- Pt0.8Pd0.2S1.97 (Pa-3): ML-estimated heat of formation ~ -0.33 eV/atom